compound; functional; remark; static dielectric constant ε0
amorphous Zn65Sn25In10 oxide; ML-r²SCAN; a learned potential made the glass; 14
amorphous Ge₄₆Te₃₃Se₂₁ (at.%); ML-r²SCAN; a learned potential made the glass; 26